Machine-learning estimates (not simulated directly).

[ML-r2SCAN+rVV10] amorphous Ge–As–Sb–Te (36 at.% Ge, 16 at.% As, 30 at.% Sb and 18 at.% Te) (remark: a learned potential made the glass): energy of formation from the elements = 0.11 eV per atom